* La4Pd12Ge [Im-3m]: ML-r2SCAN colour CIELAB (L*) 74
* Cu6FeGa [Pmm2]: ML-r2SCAN colour CIELAB (L*) 85
* Sc3Zr3RhMn2 [P-62m]: ML-r2SCAN colour CIELAB (L*) 78
* Sr4Pt [I41/amd]: ML-r2SCAN colour CIELAB (L*) 84